Surrogate-model predictions

{"formula": "tetragonal MgSiAs2(001) on tetragonal PbClF(001)", "xc": "ML-predicted r²SCAN+rVV10", "ideal work of separation [J/m2]": 0.49}
{"formula": "R32 Ni3Se2(01-12) on P4/mmm CoPt(100)", "xc": "ML-predicted r²SCAN+rVV10", "ideal work of separation [J/m2]": 2.34}
{"formula": "Pm-3m TbMg(110) on Cmcm CrB(111)", "xc": "ML-predicted r²SCAN+rVV10", "ideal work of separation [J/m2]": 3.03}
{"formula": "R3m NiS(11-20) on Fm-3m Ag(100)", "xc": "ML-predicted r²SCAN+rVV10", "ideal work of separation [J/m2]": 1.45}
{"formula": "tetragonal NbTe4(100) on tetragonal Nb4N5(100)", "xc": "ML-predicted r²SCAN+rVV10", "ideal work of separation [J/m2]": 1.11}
{"formula": "scheelite-type BaWO4(101) covered by Zr(0001)", "xc": "ML-predicted r²SCAN+rVV10", "remark": "this method failed a lab check: a work of adhesion's change between two substrates", "ideal work of separation [J/m2]": 1.01}
{"formula": "monoclinic HfTe3(001) on rhombohedral Ba3As2O8(01-12)", "xc": "ML-predicted r²SCAN+rVV10", "remark": "this method failed a lab check: work of separation", "ideal work of separation [J/m2]": 0.38}
{"formula": "Pm-3m RuAl(100) on I-4 ZnGa2S4(100)", "xc": "ML-predicted r²SCAN+rVV10", "remark": "this method failed a lab check: work of separation", "ideal work of separation [J/m2]": 2.46}
{"formula": "Pm-3n Nb3Pt(110) on Pm-3m NiAl(110)", "xc": "ML-predicted r²SCAN+rVV10", "ideal work of separation [J/m2]": 3.87}
{"formula": "cubic NaBr(110) on cubic CuI(110)", "xc": "ML-predicted r²SCAN+rVV10", "ideal work of separation [J/m2]": 0.51}
{"formula": "ruthenium diboride-type RuB2(110) covered by La(001)", "xc": "ML-predicted r²SCAN+rVV10", "remark": "this method has passed no lab check, and failed one on pairs that react", "ideal work of separation [J/m2]": 2.83}
{"formula": "cubic YPt2(111) on hexagonal TaB2(0001)", "xc": "ML-predicted r²SCAN+rVV10", "ideal work of separation [J/m2]": 4.85}
{"formula": "cubic MgAg(111) on cubic Li2Se(110)", "xc": "ML-predicted r²SCAN+rVV10", "remark": "this method failed a lab check: work of separation", "ideal work of separation [J/m2]": 0.8}
{"formula": "cubic CsBr(100) on orthorhombic SrZrO3(010)", "xc": "ML-predicted r²SCAN+rVV10", "ideal work of separation [J/m2]": 0.42}
{"formula": "orthorhombic TiGe2(111) on tetragonal AgInSe2(101)", "xc": "ML-predicted r²SCAN+rVV10", "remark": "this method failed a lab check: work of separation", "ideal work of separation [J/m2]": 0.73}
{"formula": "P-3m1 MgI2(01-11) on P-3m1 La2O2S(01-11)", "xc": "ML-predicted r²SCAN+rVV10", "ideal work of separation [J/m2]": 0.95}